Machine-learned estimates follow: all values approximate what the named method would give, and none is a calculation or measurement. Some random noise has been added.

The ML-predicted HSE06 result for the pair dissociation energy (energy needed to split the neutral pair into isolated neutral defects) of the nearest-neighbour configuration of Ca on the Ga sublattice and interstitial Nb in In0.5Ga0.5As, with In and Ga in alternate (001) planes (the real alloy is mostly random) is about 1.7 eV.
For a complex of the In monovacancy and Au substituting for In at nearest-neighbour separation in crystalline InGaZnO4, with Ga and Zn ordered in rows, the pairing energy (isolated neutral defects minus neutral pair, positive if bound) at the ML-predicted HSE06 level of theory is 1.3 eV.
The neutral binding energy (referenced to the two isolated neutral defects, positive if pairing is favoured) that ML-predicted HSE06 assigns to P substituting for Ti in the first coordination shell of interstitial Co in tetragonal SrTiO3 is 0.89 eV.
For reference, the ML-predicted HSE06 binding energy (separated minus paired, all defects neutral) for a complex of Li at a site normally held by Mo and Br occupying one Se site at nearest-neighbour separation in monolayer MoSe2 is 1.8 eV.
For the pair binding strength (energy by which the neutral pair lies below its separate neutral constituents) of a single Sb atom replacing C directly beside Br occupying one C site in SiC (P63mc), ML-predicted HSE06 yields about 0.3 eV.
We consider the 1NN complex of one Mo atom in place of a host Ti atom with a single As atom replacing O in TiO2 (I41/amd), for which the ML-predicted HSE06 neutral-pair binding energy is about 0.91 eV.
The ML-predicted HSE06 number for the pairing energy (isolated neutral defects minus neutral pair, positive if bound) of N on the Se sublattice paired with the F_Se substitutional defect at nearest-neighbour distance in monolayer WSe2 is 1.86 eV.
The entry for an interstitial Au atom with Bi on the O sublattice as its nearest neighbour in zircon, ZrSiO4 records the ML-predicted HSE06 association energy (energy released on pairing, with all species neutral) as 1.14 eV.
Method: ML-predicted HSE06; property: pairing energy (isolated neutral defects minus neutral pair, positive if bound); structure: θ-Al2O3 with As substituting for Al sitting right next to a single Se atom replacing O; value: 0.6 eV.
In the ML-predicted HSE06 description of a single H interstitial and substitutional Te on the O site on neighbouring sites in InGaZnO4, the neutral binding energy (referenced to the two isolated neutral defects, positive if pairing is favoured) is about -0.3 eV.
